Ta2B on InAlAs2(110) / ML-r²SCAN with HSE06 band edges (remark: this method failed a lab check) / electron barrier 0.40 eV
Zr$_{2}$Cu on AlAs(001) / ML-r²SCAN with HSE06 band edges (remark: this method failed a lab check) / electron barrier 0.62 eV
LaRh$_{2}$ on β-Ga$_{2}$O$_{3}$(100) / ML-r²SCAN with HSE06 band edges (remark: this method failed a lab check) / electron barrier 0.19 eV
Lu$_{3}$Si$_{5}$ on c-BN(001) / ML-r²SCAN with HSE06 band edges (remark: this method failed a lab check) / electron barrier 3.32 eV
RhBi$_{2}$ on AlGaN$_{2}$(0001) / ML-r²SCAN with HSE06 band edges (remark: this method failed a lab check) / electron barrier 1.35 eV
V$_{2}$B$_{3}$ on AlGaSb$_{2}$(110) / ML-r²SCAN with HSE06 band edges (remark: this method failed a lab check) / electron barrier 0.33 eV
HfH$_{2}$ on diamond(111) / ML-r²SCAN with HSE06 band edges (remark: this method failed a lab check) / electron barrier 4.37 eV
ScRu on Si(100), with F segregated at the interface / ML-r²SCAN with HSE06 band edges (remark: this method failed a lab check) / electron barrier 0.30 eV
Mg$_{2}$Er on GaAs(100) / ML-r²SCAN with HSE06 band edges (remark: this method failed a lab check; 4f levels left out) / electron barrier 0.27 eV
RhTe$_{2}$ on Cd$_{2}$SeTe(001) / ML-r²SCAN with HSE06 band edges (remark: this method failed a lab check) / electron barrier 0.42 eV
ZrIr$_{2}$ on Ge(100) / ML-r²SCAN with HSE06 band edges (remark: this method failed a lab check) / electron barrier 0.43 eV
LaTe on In$_{2}$AsP(001) / ML-r²SCAN with HSE06 band edges (remark: this method failed a lab check) / electron barrier -0.20 eV
BaSi$_{6}$ on InP(100) / ML-r²SCAN with HSE06 band edges (remark: this method failed a lab check) / electron barrier 0.17 eV
TiRu on InP(110) / ML-r²SCAN with HSE06 band edges (remark: this method failed a lab check) / electron barrier 0.30 eV
HfNi$_{2}$Si$_{2}$ on AlSb(001) / ML-r²SCAN with HSE06 band edges (remark: this method failed a lab check) / electron barrier 1.07 eV
LaRu$_{2}$ on 3C-SiC(100) / ML-r²SCAN with HSE06 band edges (remark: this method failed a lab check) / electron barrier 0.50 eV
LaCu2 on InAlAs2(110) / ML-r²SCAN with HSE06 band edges (remark: this method failed a lab check) / electron barrier 0.35 eV
Mg3La on β-Ga2O3(001) / ML-r²SCAN with HSE06 band edges (remark: this method failed a lab check) / electron barrier -0.17 eV
Be$_{5}$Au on ZnO(10-10) / ML-r²SCAN with HSE06 band edges (remark: this method failed a lab check) / electron barrier -0.40 eV
Er$_{2}$Pt on ZnTe(110) / ML-r²SCAN with HSE06 band edges (remark: this method failed a lab check; 4f levels left out) / electron barrier 0.67 eV
VNi$_{2}$ on ZnO(0001) / ML-r²SCAN with HSE06 band edges (remark: this method failed a lab check) / electron barrier -0.75 eV
PtCoO$_{2}$ on GaN(000-1) / ML-r²SCAN with HSE06 band edges (remark: this method failed a lab check) / electron barrier 1.47 eV
PdSb on Si(111) / ML-r²SCAN with HSE06 band edges (remark: this method failed a lab check) / electron barrier 0.62 eV
YS on ZnTe(110) / ML-r²SCAN with HSE06 band edges (remark: this method failed a lab check) / electron barrier 1.07 eV
In on diamond(110) / ML-r²SCAN with HSE06 band edges (remark: this method failed a lab check) / electron barrier 4.09 eV
Ni$_{2}$B on AlGaAs$_{2}$(001) / ML-r²SCAN with HSE06 band edges (remark: this method failed a lab check) / electron barrier 0.97 eV
HfW$_{2}$ on β-Ga$_{2}$O$_{3}$(100) / ML-r²SCAN with HSE06 band edges (remark: this method failed a lab check) / electron barrier 0.23 eV
Zr$_{2}$Ga on CdS(10-10) / ML-r²SCAN with HSE06 band edges (remark: this method failed a lab check) / electron barrier 0.00 eV
AuSb$_{2}$ on Si(100) / ML-r²SCAN with HSE06 band edges (remark: this method failed a lab check) / electron barrier 0.58 eV
MgAu on AlAs(001) / ML-r²SCAN with HSE06 band edges (remark: this method failed a lab check) / electron barrier 0.89 eV
TiIr$_{3}$ on β-Ga$_{2}$O$_{3}$(100) / ML-r²SCAN with HSE06 band edges (remark: this method failed a lab check) / electron barrier 0.54 eV
RhTe on CdTe(001) / ML-r²SCAN with HSE06 band edges (remark: this method failed a lab check) / electron barrier 0.66 eV